Compound	Symmetry	Case	Method	Remark	Result
Zn0.1875Cd0.8125Te/CdS0.1875Te0.8125 on CdTe(110)	-	-	ML-HSE06 with spin–orbit coupling	this method failed a lab check	electron barrier from the first layer into the second -0.3 eV
R-3 CrGeTe3(0001) on I4/mmm Na2HgO2(110)	-	-	ML-r2SCAN+rVV10 with HSE06 band edges	-	valence offset (film less substrate) 0.7 eV
In0.125Al0.875As0.125P0.875/In0.5625Ga0.4375As0.625P0.375 heterojunction, pseudomorphic on GaAs(001)	-	-	ML-HSE06 with spin–orbit coupling	this method failed a lab check	electron barrier from the first layer into the second -0.1 eV
monolayer Bi2Se3 on TiSe2	-	-	ML-r2SCAN+rVV10 with HSE06 band edges	this method failed a lab check	electron barrier 0.0 eV
largely disordered La3Ru/a-HfO2 interface	-	-	ML-r²SCAN	a learned potential made the glass	unrelaxed work of separation 3.5 J/m²
lithium manganese bromide (Li3Mn2Br7)	I4/mmm	-	ML-r2SCAN+rVV10	-	bulk modulus 30 GPa
Zn2AuSbO6	P-1	(001) surface	ML-r²SCAN	-	surface energy 0.6 J/m2
amorphous Nb80La14Ba6 oxide	-	-	ML-r2SCAN+rVV10	a learned potential made the glass	density 4.7 g/cm³
cubic KHgF3(110)/SiO2(100) [P4_12_12] stack	-	-	ML-r2SCAN+rVV10 with HSE06 band edges	-	valence offset (film less substrate) 2.0 eV
orthorhombic Mg2SiO4(101)/tetragonal HfH2(101) junction	-	-	ML-r2SCAN+rVV10	this method failed a lab check	work of separation 1.6 J/m²
Zn0.1875Cd0.8125Se/In0.5625Al0.4375As0.125Sb0.875 on ZnTe(001)	-	-	ML-HSE06 with spin–orbit coupling	this method failed a lab check	hole barrier from the first layer into the second -1.4 eV
silver magnesium aluminum sulfide (AgMgAlS3)	C222_1	-	ML-r2SCAN+rVV10	-	shear modulus 20 GPa